These calculated values have been blurred a little, so none is exact

cubic Sc2O3 (Ia-3), H_i defect with the N_O substitutional defect as its nearest neighbour by approximate HSE06 (remark: N_O–H_i(+5) may not be converged) → +5/+3 level below the conduction band minimum 4.25 eV
α-Al2O3, Ge_Al-O_i pair by approximate HSE06 → transition level below conduction band (+2/+1) 6.81 eV
Hf0.5Zr0.5O2 in hafnia's polar orthorhombic form, with Hf and Zr in alternate (001) planes, Mg on Hf's site next to W on Hf's site by approximate HSE06 (remark: some electrons of Mg_Hf–W_Hf(-5) may be the host's own; Mg_Hf–W_Hf(-5) may not be converged; some electrons of Mg_Hf–W_Hf(-6) may be the host's own; Mg_Hf–W_Hf(-6) may not be converged) → -5/-6 thermodynamic level below the CBM 0.42 eV
polar orthorhombic HfO2, Sr substituting for Hf by approximate HSE06 → energy of the 0/-2 transition below the conduction band bottom 5.39 eV
diamond (C), single C vacancy as a nearest neighbour of Mg occupying one C site by approximate HSE06 → 0/-1 level below the conduction band minimum 2.21 eV
cubic Y2O3 (Ia-3), one Si atom in place of a host Y atom next to Si occupying one Y site by approximate HSE06 (remark: the host may rearrange around Si_Y–Si_Y(0)) → transition level below conduction band (+2/0) 0.74 eV
alpha-quartz SiO2 (P3221), N at a site normally held by O paired with Al on the Si sublattice at nearest-neighbour distance by approximate HSE06 → transition level below conduction band (0/-1) 4.64 eV
wurtzite GaN (P63mc), Ga_i interstitial beside B on the Ga site by approximate HSE06 → E_C − ε(+1/0) -0.45 eV
rock-salt MgO, nitrogen in place of one oxygen atom by approximate HSE06 (remark: N_O(+4) may not be converged) → charge transition level (+4/+3) below the conduction band minimum 6.62 eV
monoclinic Ga2O3, In on Ga's site next to Li on Ga's site by approximate HSE06 (remark: the host may rearrange around In_Ga–Li_Ga(+2); the host may rearrange around In_Ga–Li_Ga(+1)) → transition level below conduction band (+2/+1) 3.75 eV
zinc-blende SiGe (F-43m), complex of one P atom in place of a host Ge atom and the P_Ge substitutional defect at nearest-neighbour separation, an ordered alloy by approximate HSE06 (remark: P_Ge–P_Ge(0) can rearrange into a lower defect; P_Ge–P_Ge can rearrange into a lower defect) → +1/0 thermodynamic level below the CBM 0.13 eV
bixbyite In2O3 (Ia-3), N on O's site by approximate HSE06 → +2/0 thermodynamic level below the CBM 1.57 eV